Approximate values from a learned model for materials that may not exist:

ML-HSE06 run on Ge3N4 (P6_3/m), point defect C_N (remark: further charges may be stable) finished: E(-1/0) - E_VBM = 2.00 eV
ML-r2SCAN+D4 run on yttrium telluride Y2Te (P4/nmm) finished: formation energy from the elements = -1.06 eV atom⁻¹
ML-r²SCAN run on Tl7Ga3Sn3Se12S6 (P2_1), (100) surface plane finished: ionization energy = 5.52 eV
ML-r2SCAN+rVV10 with HSE06 band edges run on monolayer MoTe2 on Sn(101) (remark: this method failed a lab check) finished: n-type SBH = 0.57 eV
ML-r2SCAN+D3 run on non-crystalline Si8Ga10Se65S17 (remark: a learned potential made the glass) finished: formation energy per atom (ΔEf) = -0.20 eV atom⁻¹
ML-r2SCAN+rVV10 with HSE06 band edges run on P6/mmm SrPd5(10-10) on P42/nmc ZrO2(001) (remark: this method failed a lab check) finished: n-type SBH = 1.35 eV
ML-HSE06 with spin–orbit coupling run on Zn0.3125Mg0.6875S/Ge on GaAs(001) (remark: this method failed a lab check) finished: conduction band offset Ec(Ge) − Ec(Zn0.3125Mg0.6875S) = -0.33 eV
ML-r2SCAN+rVV10 run on cesium rubidium bismuth chloride CsRb2BiCl6 (Pc), temperature: 300 finished: lattice contribution to the thermal conductivity at 300 K (directional average, single isotope per element, r2SCAN + BTE) = 0.305 W/(m·K)
ML-r²SCAN run on calcium ruthenium fluoride CaRuF6 (R32) finished: bulk elastic modulus = 24.7 GPa
ML-r²SCAN run on lanthanum tin germanide La5Sn2Ge (Pbam) finished: electrical resistivity at 300 K = 233 uOhm cm
ML-evGW0 run on calcium zirconium oxide CaZrO3 (Pnma) finished: predicted band-gap energy = 6.60 eV
ML-r2SCAN+rVV10 run on calcium tin sulfide CaSnS2 (R-3m) finished: hole eff. mass = 0.39 m_0
ML-r²SCAN run on silver mercury aluminum selenide AgHg2AlSe4 (I-4) finished: lattice contribution to the thermal conductivity at 300 K (directional average, single isotope per element, r2SCAN + BTE) = 0.36 W/(m·K)
an ML model of a dielectric-dependent hybrid with spin–orbit coupling run on interface of PbHf0.5Zr0.5O3 with YInO3 on SrTiO3(001) (remark: this method failed a lab check) finished: conduction band offset Ec(YInO3) − Ec(PbZr0.5Hf0.5O3) = 1.26 eV
ML-r2SCAN+rVV10 run on monolayer PdS2 on Mg(0001) finished: work of adhesion W_adh for rigid separation = 2.98 J/m2
ML-r²SCAN run on a-Ti75Co25 (remark: a learned potential made the glass) finished: mass density = 5.53 g/cm3